- BiS2 in Cmc21, No. 36: ML-r2SCAN shifted to the HSE06 gap RI at 589 nm 4.03
- BaLaNiRuO6 in I-4, No. 82: ML-r2SCAN+U shifted to the HSE06 gap RI at 589 nm 2.62
- Rb2IF in P4/nmm, No. 129: ML-r2SCAN+rVV10 shifted to the HSE06 gap RI at 589 nm 1.67
- Au(BrO2)(BrO3)4 in P21/c, No. 14: ML-r2SCAN+rVV10 shifted to the HSE06 gap RI at 589 nm 2.11
- Sr8PdSi2O14 in C2, No. 5: ML-r2SCAN shifted to the HSE06 gap RI at 589 nm 1.93
- Sr2Mn2Sb2O in P63/mmc, No. 194: ML-r2SCAN+rVV10 shifted to the HSE06 gap RI at 589 nm 3.75
- RbNaCaO2 in C2/c, No. 15: ML-r2SCAN shifted to the HSE06 gap RI at 589 nm 1.74
- CuHgFeS3 in C2, No. 5: ML-r2SCAN+rVV10 shifted to the HSE06 gap RI at 589 nm 4.11